{"formula": "ScSi", "sg": "Pm-3m", "xc": "ML-r2SCAN, quasi-harmonic to first order", "mean linear thermal expansion at 300 K by r2SCAN [10⁻⁶/K]": 14}
{"formula": "Au2LaBaGe2", "sg": "P6_3/mmc", "xc": "ML-r2SCAN, quasi-harmonic to first order", "mean linear thermal expansion at 300 K by r2SCAN [10⁻⁶/K]": 14}
{"formula": "IrCoYB2", "sg": "I-4m2", "xc": "ML-r2SCAN, quasi-harmonic to first order", "mean linear thermal expansion at 300 K by r2SCAN [10⁻⁶/K]": 7}
{"formula": "CuGaS2", "sg": "I-42d", "xc": "ML-r2SCAN+rVV10, quasi-harmonic to first order", "mean linear thermal expansion at 300 K by r2SCAN [10⁻⁶/K]": 9}
{"formula": "MoSm2C2", "sg": "Pnma", "xc": "ML-r2SCAN, quasi-harmonic to first order", "mean linear thermal expansion at 300 K by r2SCAN [10⁻⁶/K]": 7}
{"formula": "CaWO4", "sg": "Pbcn", "xc": "ML-DFT (r2SCAN)", "mean linear thermal expansion at 300 K [ppm/K]": 11}
{"formula": "Ba4GePd2W3", "sg": "Pm", "xc": "ML-r2SCAN, quasi-harmonic to first order", "mean linear thermal expansion at 300 K by r2SCAN [10⁻⁶/K]": 12}
{"formula": "MoBi3La3O12", "sg": "R-3", "xc": "ML-r2SCAN+rVV10", "mean linear thermal expansion at 300 K [ppm/K]": 10}
{"formula": "RaCa2O3", "sg": "P-3m1", "xc": "ML-r2SCAN, quasi-harmonic to first order", "mean linear thermal expansion at 300 K by r2SCAN [10⁻⁶/K]": 15}
{"formula": "Al11Lu", "sg": "Pm-3m", "xc": "ML-r2SCAN, quasi-harmonic to first order", "mean linear thermal expansion at 300 K by r2SCAN [10⁻⁶/K]": 17}
{"formula": "AlGa3Ba2", "sg": "Cm", "xc": "ML-r2SCAN, quasi-harmonic to first order", "mean linear thermal expansion at 300 K by r2SCAN [10⁻⁶/K]": 17}
{"formula": "SnAg3GaZn3S8", "sg": "I-4", "xc": "ML-DFT (r2SCAN)", "mean linear thermal expansion at 300 K [ppm/K]": 7}
{"formula": "AlGaMo", "sg": "P3_212", "xc": "ML-r2SCAN, quasi-harmonic to first order", "mean linear thermal expansion at 300 K by r2SCAN [10⁻⁶/K]": 9}
{"formula": "LaCa3Si8", "sg": "P-4m2", "xc": "ML-r2SCAN, quasi-harmonic to first order", "mean linear thermal expansion at 300 K by r2SCAN [10⁻⁶/K]": 14}
{"formula": "GaAlTe2As2", "sg": "C2", "xc": "ML-r2SCAN, quasi-harmonic to first order", "mean linear thermal expansion at 300 K by r2SCAN [10⁻⁶/K]": 8}
{"formula": "La2Te", "sg": "P4/mmm", "xc": "ML-r2SCAN+rVV10", "mean linear thermal expansion at 300 K [ppm/K]": 12}
{"formula": "Bi3ZrN", "sg": "Fdd2", "xc": "ML-r2SCAN, quasi-harmonic to first order", "mean linear thermal expansion at 300 K by r2SCAN [10⁻⁶/K]": 14}
{"formula": "CrSi2O5", "sg": "Pnma", "xc": "ML-DFT (r2SCAN)", "mean linear thermal expansion at 300 K [ppm/K]": 9}
{"formula": "Ir2Nd3Ac9O24", "sg": "P-1", "xc": "ML-r2SCAN, quasi-harmonic to first order", "mean linear thermal expansion at 300 K by r2SCAN [10⁻⁶/K]": 8}
{"formula": "TiYO3", "sg": "Pnma", "xc": "ML-r2SCAN+U", "mean linear thermal expansion at 300 K [ppm/K]": 8}
{"formula": "Al2TiO5", "sg": "Cmcm", "xc": "ML-DFT (r2SCAN)", "mean linear thermal expansion at 300 K [ppm/K]": 7}
{"formula": "Tl3SbSe2", "sg": "R-3m", "xc": "ML-r2SCAN+rVV10, quasi-harmonic to first order", "mean linear thermal expansion at 300 K by r2SCAN [10⁻⁶/K]": 25}
{"formula": "HfRhSbO6", "sg": "P4_2nm", "xc": "ML-r2SCAN, quasi-harmonic to first order", "mean linear thermal expansion at 300 K by r2SCAN [10⁻⁶/K]": 3}
{"formula": "CoHfB2O6", "sg": "R-3", "xc": "ML-DFT (r2SCAN)", "mean linear thermal expansion at 300 K [ppm/K]": 6}
{"formula": "Tm5Y11O24", "sg": "P1", "xc": "ML-r2SCAN, quasi-harmonic to first order", "mean linear thermal expansion at 300 K by r2SCAN [10⁻⁶/K]": 6}
{"formula": "ScHfN", "sg": "P3m1", "xc": "ML-r2SCAN, quasi-harmonic to first order", "mean linear thermal expansion at 300 K by r2SCAN [10⁻⁶/K]": 7}
{"formula": "Y2NiV", "sg": "Amm2", "xc": "ML-r2SCAN, quasi-harmonic to first order", "mean linear thermal expansion at 300 K by r2SCAN [10⁻⁶/K]": 11}
{"formula": "ZrBa2O4", "sg": "Pnma", "xc": "ML-DFT (r2SCAN)", "mean linear thermal expansion at 300 K [ppm/K]": 12}
{"formula": "LiNa2P", "sg": "P6_3/mmc", "xc": "ML-r2SCAN+rVV10", "mean linear thermal expansion at 300 K [ppm/K]": 29}
{"formula": "Ti4PdCo5", "sg": "P4/mmm", "xc": "ML-r2SCAN, quasi-harmonic to first order", "mean linear thermal expansion at 300 K by r2SCAN [10⁻⁶/K]": 9}
{"formula": "HgPt8Ca3", "sg": "R3m", "xc": "ML-r2SCAN, quasi-harmonic to first order", "mean linear thermal expansion at 300 K by r2SCAN [10⁻⁶/K]": 11}
{"formula": "FeHfAs", "sg": "Pnma", "xc": "ML-r2SCAN, quasi-harmonic to first order", "mean linear thermal expansion at 300 K by r2SCAN [10⁻⁶/K]": 10}